Machine-learning estimates, not calculations

surrogate HSE06 run on HfO2 in Pca21, C on O's site next to interstitial vanadium (V, which isn't a vacancy) (remark: shallow levels aren't counted) finished: (4-/5-) CTL above the VBM = 6.06 eV